{"compound": "Ba2Ca3Rh2O12 (barium calcium rhodium oxide)", "space_group": "C2/m", "method": "ML-DFT (r2SCAN)", "ρλ along the worst axis [×10⁻¹⁶ Ω m²]": 124}
{"compound": "Mn-Pd-Zn compound MnPd2Zn3", "space_group": "Pmmm", "method": "ML-DFT (r2SCAN)", "ρλ along the worst axis [×10⁻¹⁶ Ω m²]": 21}
{"compound": "Zr-Ir-Au compound Zr2Ir3Au", "space_group": "P-3m1", "method": "ML-DFT (r2SCAN)", "ρλ along the worst axis [×10⁻¹⁶ Ω m²]": 27}
{"compound": "In-Cu-Bi-Mo compound InCuBiMo", "space_group": "P21/m", "method": "ML-r²SCAN+rVV10", "ρλ along the worst axis [×10⁻¹⁶ Ω m²]": 47}
{"compound": "Ba-Sr-Ga compound Ba3Sr2Ga2", "space_group": "C2/m", "method": "ML-DFT (r2SCAN)", "ρλ along the worst axis [×10⁻¹⁶ Ω m²]": 88}
{"compound": "TiAs2S6", "space_group": "C2/m", "method": "ML-r²SCAN+rVV10", "ρλ along the worst axis [×10⁻¹⁶ Ω m²]": 198}
{"compound": "Ca-La-Zn-Au compound Ca2La11Zn2Au8", "space_group": "P63mc", "method": "ML-DFT (r2SCAN)", "ρλ along the worst axis [×10⁻¹⁶ Ω m²]": 41}
{"compound": "Cu-Sn-Zn compound CuSnZn4", "space_group": "C2/m", "method": "ML-DFT (r2SCAN)", "ρλ along the worst axis [×10⁻¹⁶ Ω m²]": 12}
{"compound": "Nd3Mn5FeBi12Pt6", "space_group": "P-31m", "method": "ML-DFT (r2SCAN)", "ρλ along the worst axis [×10⁻¹⁶ Ω m²]": 51}
{"compound": "Ni2CrSe4", "space_group": "Imma", "method": "ML-r²SCAN+U", "ρλ along the worst axis [×10⁻¹⁶ Ω m²]": 34}
{"compound": "Rh-Bi compound Rh2Bi13", "space_group": "P-1", "method": "ML-DFT (r2SCAN)", "ρλ along the worst axis [×10⁻¹⁶ Ω m²]": 43}
{"compound": "SrLaPt10", "space_group": "Pmmm", "method": "ML-DFT (r2SCAN)", "ρλ along the worst axis [×10⁻¹⁶ Ω m²]": 15}
{"compound": "Sc4Sn2N3 (scandium tin nitride)", "space_group": "P4mm", "method": "ML-DFT (r2SCAN)", "ρλ along the worst axis [×10⁻¹⁶ Ω m²]": 221}
{"compound": "LaNiRhAs2 (lanthanum nickel rhodium arsenide)", "space_group": "P4/nmm", "method": "ML-DFT (r2SCAN)", "ρλ along the worst axis [×10⁻¹⁶ Ω m²]": 44}
{"compound": "Nb-V-Sn compound Nb14VSn", "space_group": "R3", "method": "ML-DFT (r2SCAN)", "ρλ along the worst axis [×10⁻¹⁶ Ω m²]": 14}
{"compound": "Sn9Ir2Ru3PtRh3", "space_group": "Pm", "method": "ML-DFT (r2SCAN)", "ρλ along the worst axis [×10⁻¹⁶ Ω m²]": 43}